To the reader: each result here is what a machine-learned model estimates the named functional would give, not a calculation or measurement. Some random noise has been added.

Method: ML-estimated HSE06; property: cluster binding energy (isolated neutral vacancy and dopants minus the neutral cluster); structure: the vacancy-centred InCV cluster in germanium; value: about 1.4 eV.
Density functional theory with ML-estimated r2SCAN puts the segregation energy (energy change on moving the dopant from inside the semiconductor to its most stable interface site) for one Ru atom in an interstitial position placed at the V5Si3 (relaxed from COD 1539602)-on-SiGe(001) interface (remark: an idealized interface) at -2.7 eV.
The ML-estimated r2SCAN data give the segregation energy (energy change on moving the dopant from inside the semiconductor to its most stable interface site) for Ga substituting for Ge sitting between the TiC film and the Ge(111) surface (remark: an idealized interface) as -0.6 eV.
Property: stepwise interstitial binding energy; system: silicon containing Fe at an interstitial site attached to the vacancy-centred P3V cluster (remark: all defects neutral); ML-estimated HSE06 value: 3.8 eV.
With ML-estimated HSE06, the binding energy (cost of moving the two defects far apart, all species neutral) for vanadium occupying one Si site next to Au at an interstitial site in SiGe, ordered as zinc blende (the real alloy is random) is about 1.2 eV.
System: the first-neighbour pair formed by a single S interstitial and one Sr atom in place of a host Ge atom in SiGe, ordered as zinc blende (the real alloy is random); functional: ML-estimated HSE06; neutral binding energy (referenced to the two isolated neutral defects, positive if pairing is favoured): 2.2 eV.
The ML-estimated HSE06 neutral-state binding energy for SiGe, ordered as zinc blende (the real alloy is random) containing the Sr-on-Si substitution and an interstitial Co atom as nearest neighbours is 1.9 eV.
Here the best-site segregation energy for C at a site normally held by Si where amorphous SnO2 meets Si(001) (remark: an idealized interface; a learned potential made the glass) is given by ML-estimated r2SCAN as about -1.5 eV.
With the ML-estimated HSE06 functional, the pair binding strength (energy by which the neutral pair lies below its separate neutral constituents) for the nearest-neighbour configuration of substitutional Zn on the Ge site and Sc on the Ge sublattice in SiGe works out to 0.5 eV.
For the defect binding energy (pair and separate parts all uncharged, positive means bound) of substitutional Hf and Al on a host lattice site in adjacent positions in the silicon lattice, ML-estimated HSE06 yields -0.09 eV.
For a system consisting of CuAu(101) on anti-CdI2-type Ta2C(01-11) with N at 1.9 atoms per nm² between them (remark: not checked against measurements), the ML-estimated r2SCAN work of separation (relaxed, with the impurity staying on whichever surface gives the lower energy) is 2.1 J/m2.
The ML-estimated HSE06 value of the neutral complex binding energy for P substituting for O and the B_i defect in adjacent positions in the MgO lattice is 4.8 eV.
Entry for a pair of adjacent defects in Ge comprising a single F atom replacing Ge and a single Sn atom replacing Ge: ML-estimated HSE06 defect binding energy (pair and separate parts all uncharged, positive means bound) = 1.0 eV.
For reference, the ML-estimated r2SCAN segregation energy for a single Pd interstitial at the interface that Si(110) forms with Ca (remark: an idealized interface) is -2.3 eV.
Applied to the N_i defect paired with the Sn-on-Ge substitution at nearest-neighbour distance in germanium, ML-estimated HSE06 gives the neutral binding energy (referenced to the two isolated neutral defects, positive if pairing is favoured) as about 0.3 eV.
